{"formula": "a-Nb0.8Cd0.2O2.2 on a GaN substrate", "xc": "ML-r2SCAN with hybrid band edges", "remark": "a learned potential made the glass; this method failed a lab check", "conduction band offset ΔE_c (positive if lower in GaN) [eV]": 0.87}
{"formula": "AgIn2PSe2", "sg": "No. 119", "case": "Sn incorporated on the In sublattice", "xc": "ML-HSE06", "remark": "further charges may be stable", "ε(0/+1) − E_v [eV]": 0.87}